Rough figures, taken from calculations and perturbed at random.

The approximate PBE0 functional places the binding energy (N$_{\mathrm{O}}$′ + H$_{\mathrm{i}}$′ ⇌ (N$_{\mathrm{O}}$–H$_{\mathrm{i}}$)′′, energy released on pairing) for N on O's site next to interstitial H in MgO (Fm-3m) at about -0.43 eV.
Estimated energy of the interstitial configuration in the interior of the Si$_{0.75}$Ge$_{0.25}$ layer, measured from the primary interface site for Na in an interfacial interstitial site of the Si-on-Si$_{0.75}$Ge$_{0.25}$(001) heterostructure (1.66×10¹⁴/cm²) (remark: the alloy is an ordered stand-in) (approximate DFT-r2SCAN): 0.00 eV.
Note that the approximate HSE06+SOC VBM of MgSe relative to CdS$_{0.8125}$Te$_{0.1875}$ for MgSe/CdS0.8125Te0.1875 on InP(110) is -0.7 eV.
Applied to a Ru$_{2}$Si contact to Si(111), with segregated Be (remark: this method failed its lab check), approximate r2SCAN with HSE06 band edges gives the E$_{F}$ − E$_{v}$ at the interface as 0.65 eV.
With exchange and correlation described by approximate DFT-r2SCAN, the E$_{mig}$ for 3D diffusion for Li migration by the interstitial mechanism in AlAs (F-43m, zinc-blende, charge +1) is about 0.50 eV.
